- orthorhombic AgGaSbS in Pmn21, #31: ML-r²SCAN+rVV10 bulk modulus 59 GPa
- amorphous silicon-selenium-sulfur (13 at.% Si, 16 at.% Se and 71 at.% S): ML-r²SCAN+rVV10 (remark: a learned potential made the glass) Young's modulus 10.6 GPa
- GeP in I4mm: ML-DFT-r2SCAN resistivity at 300 K 6.3 μΩ cm
- interface of GaAs0.125P0.875 with In0.5Al0.5P, strained to GaAs (001): ML-HSE06 + spin-orbit coupling (remark: this method failed a lab check) electron barrier from the first layer into the second 0.05 eV